Machine-learning estimates, not calculations

crystal, method, remark, interfacial work of separation [J/m²]
pyrite-type CuS2(100) on D022 NbGa3(001), ML-r²SCAN+rVV10, -, 2.22
CsCl-type NdCd(111) on tetragonal FePt(101), ML-r²SCAN+rVV10, -, 3.23
cubic CoSi(100) on orthorhombic InBr(010), ML-r²SCAN+rVV10, this method failed a lab check: work of separation, 1.15
Fm-3m Co(110) on Fm-3m Cu(111), ML-r²SCAN+rVV10, -, 3.3